The following values are all machine-learning estimates of the named functional's results, rather than calculations or measurements. Some random noise has been added.

The surrogate HSE06 number for the association energy (energy released on pairing, with all species neutral) of one Au atom in place of a host Ce atom paired with the Sc_i defect at nearest-neighbour distance in fluorite CeO2 is 4.8 eV.
At the surrogate HSE06 level, the neutral complex binding energy for the 1NN complex of Pt on the La sublattice with the B interstitial in LaAlO3 is 4.58 eV.
[surrogate HSE06] The binding energy for the Bi_S substitutional defect paired with the Ta adatom at nearest-neighbour distance in monolayer MoS2 (remark: all defects neutral) is about -0.64 eV.
In this work, the binding energy (drop in energy from two distant neutral defects to one neutral pair) for a defect pair in SiO2 (P3221) with the Bi_O substitutional defect next to a single H interstitial at the surrogate HSE06 level is about 3.2 eV.
Result for the Al_i defect with Au at a site normally held by Si as its nearest neighbour in Si3N4 (P63/m), surrogate HSE06 level, binding energy (energy released when two neutral defects form a neutral pair): 9.47 eV.
Property: pair binding strength (energy by which the neutral pair lies below its separate neutral constituents); system: Nb substituting for Sc next to one Hf atom in place of a host Sc atom in bixbyite Sc2O3; surrogate HSE06 value: -0.2 eV.
Method: surrogate HSE06; property: neutral complex binding energy; structure: InP containing an extra Ru atom between lattice sites and substitutional Cl on the P site as nearest neighbours; value: about 1.08 eV.
The pair binding energy (neutral charge states, negative if unbound) obtained with surrogate HSE06 for InP with Li at a site normally held by In sitting right next to a single Ba atom replacing In is 1.0 eV.
If you need the neutral-state binding energy for a pair of adjacent defects in wurtzite BeO comprising substitutional Mg on the Be site and one Cu atom in an interstitial position, surrogate HSE06 gives 0.78 eV.
Property: neutral-state binding energy; system: an interstitial Ru atom paired with a single Cu interstitial at nearest-neighbour distance in quartz-type GeO2; surrogate HSE06 value: about 0.4 eV.
For reference, the surrogate HSE06 neutral binding energy (referenced to the two isolated neutral defects, positive if pairing is favoured) for the nearest-neighbour pair of one Na atom in an interstitial position and Cl occupying one O site in rutile GeO2 is about -0.2 eV.
The predicted binding energy (cost of moving the two defects far apart, all species neutral) for the Sc_Ga substitutional defect next to a single Pt atom replacing Ga in zinc-blende GaAs, using surrogate HSE06, is about 0.59 eV.
For the 1NN complex of the Sc_i defect with Br on the O sublattice in SiO2 (P3221), the surrogate HSE06 complex binding energy (sum of the two neutral formation energies minus that of the neutral pair) is -1.4 eV.
Next is the 1NN complex of a single W atom replacing B with substitutional As on the N site in bulk hexagonal BN, where surrogate HSE06 puts the pair binding strength (energy by which the neutral pair lies below its separate neutral constituents) at 2.0 eV.
